In place of calculations or measurements, all entries below give a machine-learned model's estimate of what the named method would yield. Some random noise has been added.

Our surrogate HSE estimate of the E_bind for neutral defects (positive if bound) for Co on Si's site next to interstitial O in zinc-blende SiGe (F-43m, an ordered alloy) is 0.8 eV.
For the lithium-chromium pair (Liᵢ–Cr_Si) in zinc-blende SiGe (#216, an ordered alloy), the Eb for neutral pair from neutral constituents (energy cost of separating the pair) expected from surrogate HSE is about 1.68 eV.
[surrogate HSE] The pair binding energy for neutral pair from neutral constituents (> 0 is attractive) for F on Ge's site next to interstitial Fe in zinc-blende SiGe (F-43m, an ordered alloy) is 2.35 eV.
At the surrogate HSE level, the interstitial trapping energy for the complex formed when interstitial vanadium joins a vacant site bordered by one In in substitutional positions in diamond-cubic Ge (Fd-3m) (remark: all defects neutral) is about 2.4 eV.
In surrogate HSE, the interstitial trapping energy associated with the S2V cluster in diamond cubic Si (Fd-3m) with a single fluorine interstitial attached (remark: all defects neutral) is 2.8 eV.
